A fitted model's guesses for known or invented materials (not calculations):

[ML-r²SCAN] Co₅ScGa₂ (Pbam): estimated E_g = 0.0 eV
[ML-r²SCAN] Sc₂Ni₃Ge (R3̄m): estimated E_g = 0.0 eV
[ML-r²SCAN] NaBi₃GeS₇ (P6₃): estimated E_g = 1.9 eV
[ML-r²SCAN+rVV10] C10H12AgN7O3 (P-1): estimated E_g = 2.7 eV